## interface between Ti3Pt5 and AlP(001)
ML-DFT (r2SCAN) results
interfacial energy γ: 0.90 J/m²

## interface between Mo2B and ZnO(000-1)
ML-DFT (r2SCAN) results
interfacial energy γ: 0.90 J/m²

## PtTe2 on InGaAs2(001)
ML-DFT (r2SCAN) results
interfacial energy γ: 0.60 J/m²

## interface between In and CdTe(110)
ML-DFT (r2SCAN) results
interfacial energy γ: 0.10 J/m²

## interface between YGa6 and Ga2AsSb(001)
ML-DFT (r2SCAN) results
interfacial energy γ: 0.13 J/m²

## interface between RuGa and CdZnTe2(110)
ML-DFT (r2SCAN) results
interfacial energy γ: 0.85 J/m²

## interface between NiGa and ZnO(0001)
ML-DFT (r2SCAN) results
interfacial energy γ: 1.14 J/m²

## interface between WIr3 and diamond(111)
ML-DFT (r2SCAN) results
interfacial energy γ: 4.11 J/m²

## interface between Sc5Si3 and InGaP2(110)
ML-DFT (r2SCAN) results
interfacial energy γ: -0.75 J/m²

## interface between RhTe2 and Si(100)
ML-DFT (r2SCAN) results
interfacial energy γ: 0.53 J/m²

## interface between ZrNi and AlN(10-10)
ML-DFT (r2SCAN) results
interfacial energy γ: 1.59 J/m²

## interface between TaC and ZnTe(001)
ML-DFT (r2SCAN) results
interfacial energy γ: 1.40 J/m²

## interface between Ag3Sn and β-Ga2O3(100)
ML-DFT (r2SCAN) results
interfacial energy γ: 1.18 J/m²

## interface between VSb2 and diamond(110)
ML-DFT (r2SCAN) results
interfacial energy γ: 3.88 J/m²

## interface between NbCrN and c-BN(110)
ML-DFT (r2SCAN) results
interfacial energy γ: 2.67 J/m²

## interface between Nb4N5 and 6H-SiC(0001)
ML-DFT (r2SCAN) results
interfacial energy γ: 0.71 J/m²

## interface between HfSi2 and CdS(0001)
ML-DFT (r2SCAN) results
interfacial energy γ: -0.77 J/m²

## interface between Ru and 4H-SiC(000-1)
ML-DFT (r2SCAN) results
interfacial energy γ: 1.31 J/m²

## TaNi2Ga on InP(001)
ML-DFT (r2SCAN) results
interfacial energy γ: 0.52 J/m²

## interface between Fe3Si and GaAs(110)
ML-DFT (r2SCAN) results
interfacial energy γ: 2.14 J/m²

## interface between RuGa and InGaP2(110)
ML-DFT (r2SCAN) results
interfacial energy γ: 0.58 J/m²

## Hf5Si3 on AlGaN2(0001)
ML-DFT (r2SCAN) results
interfacial energy γ: 0.39 J/m²

## interface between HfNi2Ga and InGaP2(110)
ML-DFT (r2SCAN) results
interfacial energy γ: 0.44 J/m²

## interface between TiRe and β-Ga2O3(100)
ML-DFT (r2SCAN) results
interfacial energy γ: -1.53 J/m²